Cu (001)/V$_2$O$_5$ (001) interface by ML-r2SCAN+rVV10 (remark: this method failed a lab check) => reversible work per unit area to separate the interface into two free surfaces 1.1 J m⁻²
In(101) on TiAl-ended Ti3AlN(001) (antiperovskite structure) by ML-r2SCAN+rVV10 (remark: this method failed a lab check) => reversible work per unit area to separate the interface into two free surfaces 2.0 J m⁻²
TiAl(101) on In2O3(110) (bixbyite structure) by ML-r2SCAN+rVV10 (remark: this method failed a lab check) => reversible work per unit area to separate the interface into two free surfaces 2.8 J m⁻²
Pt(111) on VSi2(0001) (C40 structure) by ML-r2SCAN+rVV10 (remark: this method failed a lab check) => reversible work per unit area to separate the interface into two free surfaces 4.8 J m⁻²